Surrogate-model predictions

{"formula": "4H-SiC", "case": "nearest-neighbour configuration of C occupying one Si site and In at a site normally held by C", "xc": "ML-HSE06", "remark": "shallow levels aren't counted", "thermodynamic +1/0 level above the valence band [eV]": 1.05}